| Crystal | Space group | Theory | Remark | Result |
|---|---|---|---|---|
| LaLuₓY₁₋ₓO₃ (x = 0.75)/PbHfO₃ on a (001) Ba₀.₅Pb₀.₅SnO₃ substrate | - | an ML model of a dielectric-dependent hybrid + spin-orbit coupling | this method failed a lab check | valence-band edge of LaLu₀.₇₅Y₀.₂₅O₃ above that of PbHfO₃ -0.39 eV |
| amorphous Hf50Lu22Zr16La12 oxide | - | ML-DFT-r2SCAN | a learned potential made the glass | ε(0) 19.6 |
| orthorhombic Ag₂GeO₃(001) deposited on tetragonal Cu₂ZnGeS₄(110), coincidence cell 2 | - | ML-r2SCAN+rVV10 with HSE06 band edges | - | valence-band edge of Ag₂GeO₃ above that of Cu₂ZnGeS₄ -0.37 eV |
| C7H7N5O2S | P21/m | ML-r2SCAN+rVV10 | - | predicted electronic band gap 3.04 eV |